We used a machine-learned model to estimate what the named method would give for every value below; these are not calculations or measurements. Some random noise has been added.

For the Ni(111)/rutile-structured IrO<sub>2</sub>(110) interface with 8.8 atoms of C per square nanometre (remark: this method has passed no lab check, and failed one on pairs that react), the relaxed work of separation (cost per unit area of detaching the film, with the impurity on the more favourable face) expected from ML-r2SCAN+rVV10 is about 2.8 J m-2.
Density functional theory with ML-r²SCAN puts the work of separation (relaxed separated slabs minus the joined interface, per unit area, with the impurity on its preferred side) for an interface holding an amount of N equivalent to 1/3 ML between In(101) and zircon-structured HfSiO<sub>4</sub>(101) (remark: not checked against measurements) at 1.30 J m-2.
In the ML-r2SCAN+rVV10 description of Nb(110) bonded to anti-CdI2-structured Ta<sub>2</sub>C(01-11) with 1/3 ML of F in between (remark: this method has passed no lab check, and failed one on pairs that react), the relaxed work of separation (cost per unit area of detaching the film, with the impurity on the more favourable face) is 2.0 J m-2.
[ML-r2SCAN+rVV10] The work of adhesion (energy per area to part the interface into relaxed surfaces, leaving the impurity where the energy is lower) for Sc(0001) on B-terminated aluminium diboride-structured ZrB<sub>2</sub>(0001) with Zr at 6.6 atoms per nm² where the two meet (remark: this method has passed no lab check, and failed one on pairs that react) is 5.09 J m-2.
For reference, the ML-r²SCAN work of adhesion (energy per area to part the interface into relaxed surfaces, leaving the impurity where the energy is lower) for an interface holding a sheet density of 3.6e14 S atoms per cm² between Ni(111) and rutile-structured RuO<sub>2</sub>(100) (remark: not checked against measurements) is about 1.0 J m-2.
For a layer of Ru(0001) on a substrate of BaO-terminated cubic perovskite-structured BaZrO<sub>3</sub>(001) with 3.8 atoms of H per square nanometre sandwiched between them (remark: not checked against measurements), we find the ML-r²SCAN film-substrate work of separation (including relaxation, with the impurity remaining on the surface where it is more stable) to be 0.45 J m-2.
The predicted relaxed work of adhesion for Mo(110) on Sr-terminated orthorhombic perovskite-structured SrHfO<sub>3</sub>(101) with 1.2e15 S atoms per square centimetre where the two meet (remark: not checked against measurements), using ML-r²SCAN, is 0.52 J m-2.
Our ML-r2SCAN+rVV10 estimate of the interfacial work of separation (both surfaces relaxed, impurity retained by the one that binds it more strongly) for the interface between Cu(001) and rhombohedral oxyfluoride-structured YOF(0001) containing an amount of H equivalent to 0.42 ML (remark: this method failed a lab check: a work of adhesion's change between two substrates) is 0.4 J m-2.
The ML-r2SCAN+rVV10 number for the interfacial work of separation of the Ag(111)/ZrO<sub>2</sub>(111) (baddeleyite type) interface with N at a coverage of 0.71 ML (remark: this method failed a lab check: a work of adhesion's change between two substrates) is 0.3 J m-2.
Q: What is the ML-r²SCAN work of separation for Cr(110) on B-terminated aluminium diboride-structured ScB<sub>2</sub>(11-21) with 3.6e14 atoms/cm² of F between them (remark: not checked against measurements)? A: 3.48 J m-2.
The ML-r²SCAN value of the film-substrate work of separation (including relaxation, with the impurity remaining on the surface where it is more stable) for Pb(111) on rock salt-structured NaCl(110) with 0.80 ML of B where the two meet (remark: not checked against measurements) is 0.15 J m-2.
